Values estimated by a neural network for possibly hypothetical materials (not calculations).

Rb3ScAs2 (C2/c), at 300 K by ML-r2SCAN+rVV10 -> lattice contribution to thermal conductivity in the isotopically pure limit 0.59 W/mK